Estimates for ideal, clean interfaces

Within surrogate r2SCAN+rVV10, Nb3Se4(10-10) with a Cu2SnTe3(010) overlayer is found to have a W_sep of 0.95 J/m2.
Within surrogate r2SCAN+rVV10, HfN(100) with a HfTe3(001) overlayer is found to have a W_sep of 1.42 J/m2.
Within surrogate r2SCAN+rVV10, Ba5Nb4O15(0001) with a Pt2B(10-10) overlayer (remark: this method failed a lab check: work of separation) is found to have a W_sep of 1.16 J/m2.
Pd5B2(100) with a Ta2N(10-10) overlayer was studied in surrogate r2SCAN+rVV10, where its W_sep equals 4.06 J/m2.
P42/mnm SnO2(101) on Fd-3m CoAl2O4(111) was studied in surrogate r2SCAN+rVV10, where its W_sep equals 2.18 J/m2.
SrS2(001) with a CoSi(110) overlayer was studied in surrogate r2SCAN+rVV10 (remark: this method failed a lab check: work of separation), where its W_sep equals 1.94 J/m2.
Within surrogate r2SCAN+rVV10, Fm-3m ThP(100) on Fm-3m Ag(111) is found to have a W_sep of 1.61 J/m2.
Within surrogate r2SCAN+rVV10, FeSn(10-10) with a NbB2(10-11) overlayer is found to have a W_sep of 2.27 J/m2.
ThRh3(100) with a ZrMo2(100) overlayer was studied in surrogate r2SCAN+rVV10, where its W_sep equals 5.6 J/m2.
Fd-3m LiGa(111) on R-3m PtCoO2(0001) was studied in surrogate r2SCAN+rVV10, where its W_sep equals 3.95 J/m2.
Within surrogate r2SCAN+rVV10, RuGe(110) with a Ca4Sb2O(001) overlayer is found to have a W_sep of 1.23 J/m2.
ScAl3(110) with a Zr(0001) overlayer was studied in surrogate r2SCAN+rVV10, where its W_sep equals 3.35 J/m2.
Pm-3m ScRh3(100) on P4/mmm MnAl(001) was studied in surrogate r2SCAN+rVV10, where its W_sep equals 5.71 J/m2.
AlP(110) with a MoN(10-10) overlayer was studied in surrogate r2SCAN+rVV10 (remark: this method failed a lab check: work of separation), where its W_sep equals 2.54 J/m2.
Li(110) bonded to ScPO4(100) was studied in surrogate r2SCAN+rVV10 (remark: this method failed a lab check: a work of adhesion's change between two substrates), where its W_sep equals 1.09 J/m2.
Within surrogate r2SCAN+rVV10, PdGa(100) with a Ti3AlC(110) overlayer is found to have a W_sep of 3.48 J/m2.
Within surrogate r2SCAN+rVV10, P-3m1 Sb2Te(0001) on P63/m Si3N4(10-10) (remark: this method failed a lab check: work of separation) is found to have a W_sep of 1.09 J/m2.
InGaO3(10-10) with a TiO(20-1) overlayer was studied in surrogate r2SCAN+rVV10 (remark: this method failed a lab check: work of separation), where its W_sep equals 2.12 J/m2.
NiAs(10-10) with a CaAg(111) overlayer was studied in surrogate r2SCAN+rVV10, where its W_sep equals 1.92 J/m2.
HfB12(110) with a ThNi2(0001) overlayer was studied in surrogate r2SCAN+rVV10, where its W_sep equals 5.07 J/m2.
SeO2(100) with an YCu5(0001) overlayer was studied in surrogate r2SCAN+rVV10 (remark: this method failed a lab check: work of separation), where its W_sep equals 2.7 J/m2.
Nb2B3(010) with a Pd(111) overlayer was studied in surrogate r2SCAN+rVV10, where its W_sep equals 4.92 J/m2.
Pm-3n Nb3Au(100) on P41212 SiO2(001) was studied in surrogate r2SCAN+rVV10 (remark: this method failed a lab check: work of separation), where its W_sep equals 3.45 J/m2.
Within surrogate r2SCAN+rVV10, Sm2O2Se(01-11) with a NdSF(001) overlayer is found to have a W_sep of 0.87 J/m2.